These calculated values have been blurred a little, so none is exact

Within approximate HSE06, interstitial tungsten diffusion in zincblende gallium arsenide (net charge 0) (remark: At the highest saddle the closed shell isn't the lowest electronic state; If the spin changes on the way, to 2 unpaired electrons, the barrier in r2SCAN in the smaller cell could be as low as 1.54 eV) is found to have a barrier to long-range migration in three dimensions of 2.21 eV.
Within approximate HSE06, a vacancy of Be next to a vacancy of O in wurtzite BeO (P63mc) is found to have a pairing energy for Vac_{Be} (q = -1) + Vac_{O} (q = +2) -> (Vac_{Be}-Vac_{O}) (q = +1) (> 0 is attractive) of 3.19 eV.
Hf on La's site next to Sr on La's site in hexagonal La2O3 (P-3m1) was studied in approximate HSE06, where its trap level Et − Ev (−/2−) equals 4.74 eV.
Within approximate HSE06, Be on Ga's site next to Ca on Ga's site in wurtzite GaN (P63mc) is found to have a pairing energy for neutral defects (> 0 is attractive) of 0.55 eV.
Within approximate HSE06, the complex formed by an oxygen vacancy defect and a substitutional nitrogen impurity at the oxygen site in monoclinic hafnium oxide (P21/c) is found to have a trap level Et − Ev (4+/3+) of 0.93 eV.
Within approximate r2SCAN, P migration by the interstitial mechanism in Sc2O3 (Ia-3) (bixbyite, charge +5) (remark: r2SCAN's barrier changed by -0.66 eV from the smaller supercell to the larger, so it may not be converged in the cell's size) is found to have a barrier to long-range migration in three dimensions of 1.95 eV.
Si on Y's site next to a vacancy of O in cubic Y2O3 (Ia-3) was studied in approximate HSE06, where its trap level Et − Ev (−/3−) equals 5.27 eV.
Within approximate HSE06, the complex formed by a substitutional zinc impurity at the aluminum site and a substitutional silicon impurity at the aluminum site in sapphire (alumina) is found to have a trap level Et − Ev (0/2−) of 7.57 eV.
Within approximate HSE06, the complex formed by a substitutional lanthanum impurity at the zirconium site and a substitutional lanthanum impurity at the zirconium site in baddeleyite (zirconia) (remark: the host may rearrange around La_Zr–La_Zr(0)) is found to have a pairing energy for La_{Zr} (q = 0) + La_{Zr} (q = 0) -> (La_{Zr}-La_{Zr}) (q = 0) (> 0 is attractive) of 1.19 eV.
Within approximate HSE06, the complex formed by an oxygen vacancy defect and a substitutional lanthanum impurity at the hafnium site in ordered Hf0.5Zr0.5O2 (Pc) (atomically ordered alloy) is found to have a pairing energy for La_{Hf} (q = -1) + Vac_{O} (q = -2) -> (La_{Hf}-Vac_{O}) (q = -3) (> 0 is attractive) of 0.43 eV.
Within approximate HSE06, the complex formed by a substitutional aluminum impurity at the silicon site and a substitutional aluminum impurity at the silicon site in β-silicon nitride (P63/m) is found to have a pairing energy for neutral defects (> 0 is attractive) of 0.26 eV.
Within approximate HSE06, Li on Zn's site next to a vacancy of Zn in zinc-blende ZnSe (F-43m) (remark: Li_Zn–v_Zn can rearrange into a lower defect) is found to have a pairing energy for Li_{Zn} (q = -1) + Vac_{Zn} (q = -2) -> (Li_{Zn}-Vac_{Zn}) (q = -3) (> 0 is attractive) of -0.81 eV.
The complex formed by a substitutional oxygen impurity at the carbon site and a substitutional magnesium impurity at the silicon site in 4H-silicon carbide was studied in approximate HSE06, where its trap level Et − Ev (+/0) equals 0.19 eV.
Within approximate HSE06, the complex formed by a substitutional oxygen impurity at the phosphorus site and a substitutional magnesium impurity at the gallium site in zincblende gallium phosphide is found to have a pairing energy for Mg_{Ga} (q = -1) + O_{P} (q = +1) -> (Mg_{Ga}-O_{P}) (q = 0) (> 0 is attractive) of 1.19 eV.
The complex formed by a gallium vacancy defect and a substitutional tin impurity at the gallium site in IGZO (P2/m) (atomically ordered alloy) was studied in approximate HSE06 (remark: the host may rearrange around Sn_Ga–v_Ga(+1)), where its trap depth Ec − Et (+/2−) equals 1.76 eV.
Within approximate HSE06, the complex formed by a substitutional phosphorus impurity at the silicon site and a substitutional nitrogen impurity at the oxygen site in zircon-type hafnium silicate (remark: N_O–P_Si(+6) may not be converged; the host may rearrange around N_O–P_Si(+6); N_O(+5) may not be converged; the host may rearrange around N_O(+5)) is found to have a pairing energy for EF at the VBM (> 0 is attractive) of -1.38 eV.
Within approximate HSE06, the complex formed by an oxygen vacancy defect and a substitutional sodium impurity at the magnesium site in B1 magnesium oxide is found to have a pairing energy for Na_{Mg} (q = -1) + Vac_{O} (q = +1) -> (Na_{Mg}-Vac_{O}) (q = 0) (> 0 is attractive) of 0.79 eV.
Within approximate r2SCAN, the chlorine–vacancy pair moving on the oxygen sublattice in tetragonal tin monoxide (singly positive) is found to have an energy barrier for migration within the (0 0 1) plane of 1.35 eV.
Within approximate HSE06, the complex formed by a sulfur vacancy defect and a substitutional tantalum impurity at the molybdenum site in 2H-molybdenum disulfide (remark: at or just beyond a band edge in HSE06) is found to have a trap depth Ec − Et (0/−) of 1.61 eV.
The complex formed by a substitutional strontium impurity at the lanthanum site and a substitutional fluorine impurity at the oxygen site in rhombohedral lanthanum aluminate (R-3c) was studied in approximate HSE06, where its pairing energy for EF at the VBM (> 0 is attractive) equals -0.13 eV.
Within approximate HSE06, the complex formed by a substitutional carbon impurity at the oxygen site and a substitutional aluminum impurity at the indium site in bixbyite indium oxide (remark: Al_In–C_O(+6) may not be converged; C_O(+6) may not be converged) is found to have a pairing energy for Fermi level at the host's own trapped hole's level (> 0 is attractive) of 0.82 eV.
The complex formed by a substitutional zirconium impurity at the aluminum site and a substitutional scandium impurity at the aluminum site in wurtzite aluminum nitride (P63mc) was studied in approximate HSE06, where its pairing energy for Sc_{Al} (q = 0) + Zr_{Al} (q = 0) -> (Sc_{Al}-Zr_{Al}) (q = 0) (> 0 is attractive) equals 0.16 eV.
Within approximate r2SCAN, La migration by the interstitial mechanism in CaF2 (Fm-3m) (fluorite-type, charge +3) is found to have a barrier to long-range migration in three dimensions of 3.13 eV.
Within approximate r2SCAN, interstitial aluminum diffusion in ordered zincblende Si0.5Ge0.5 (singly positive) (remark: At the highest saddle the closed shell isn't the lowest electronic state; If the spin changes on the way, to 2 unpaired electrons, the barrier in r2SCAN could be as low as 1.22 eV) is found to have a barrier to long-range migration in three dimensions of 1.14 eV.